Machine-learning estimates, not calculations

[ML-r2SCAN+rVV10] P-6m2 MoC(10-10) with a P42/mnm RuO2(110) overlayer: interface separation energy = 2.4 J/m2
[ML-r2SCAN+rVV10] Pm-3m HoHg(100) with a Cmcm SrSn(001) overlayer: interface separation energy = 1.6 J/m2
[ML-r2SCAN+rVV10] C2/c LaNbO4(110) with a Fddd TiGe2(111) overlayer (remark: this method failed a lab check: work of separation): interface separation energy = 0.7 J/m2
[ML-r2SCAN+rVV10] P2/c GdTaO4(001) with a Pnma Ni2Si(001) overlayer (remark: this method failed a lab check: work of separation): interface separation energy = 1.6 J/m2
[ML-r2SCAN+rVV10] P-4m2 AlGaAs2(112) [zincblende (110)] with a Cmcm ZrSi2(021) overlayer (remark: this method failed a lab check: work of separation): interface separation energy = 1.2 J/m2
[ML-r2SCAN+rVV10] Fd-3m Ge(111) with a Pnma SrY2O4(001) overlayer: interface separation energy = 1.4 J/m2
[ML-r2SCAN+rVV10] K(110) on Si-ended Mo5Si3(110) (W5Si3 structure) (remark: this method has passed no lab check, and failed one on pairs that react): work of interfacial separation per unit area = 1.1 J/m2
[ML-r2SCAN+rVV10] Fm-3m Co2FeAl(111) with a P63/mmc AuSn(10-10) overlayer: interface separation energy = 2.9 J/m2